Rough figures, taken from calculations and perturbed at random

## polar orthorhombic HfO2, single Ti atom replacing Hf in the first coordination shell of the N_O substitutional defect
approximate HSE06 results
position of the -3/-5 level above the VBM: 6.18 eV